Estimates, from a fitted model

# ML-estimated thermal conductivity [W/(m K)]; ML-estimated Debye characteristic temperature [K]; ML-estimated T_m [kelvin]; ML-estimated volume per atom [Å³]; ML-estimated shear modulus G [gigapascals]
KCaGaW2F18: 1.2 243 597 14.77 14.2
YAs5O14: 3.4 389 1142 13.44 34.1
Ga2CuS2.8Se0.7: 2.6 314 1355 20.2 32.7
Ag2Ga2TiCaS7: 0.56 263 1132 21.2 22.5
Bi2O0.6S2.4: 0.9 190 1014 23.1 25.2
Cs1.95Ag0.05MnS2: 0.8 158 1135 33.0 9.6
Bi3Cl4KS3: 0.66 173 790 26.7 13.9
TmAs5O14: 3.3 386 1162 13.19 36.7
CrSe3Si [#148]: 2.0 265 1189 21.9 22.6
Sn2B6Cu9Se22: 1.3 216 919 21.0 18.9
Rb4I2SO2: 0.56 138 808 32.8 7.6
Y2Ti5S13: 1.5 343 1435 20.0 29.8
Na3KTe2: 1.8 197 1109 33.0 10.5
Mn2LiHSO6: 1.9 440 1097 10.93 31.1
Ag2RbI3: 0.16 94.8 631 37.7 5.1
YCrP: 6.6 411 2008 17.60 67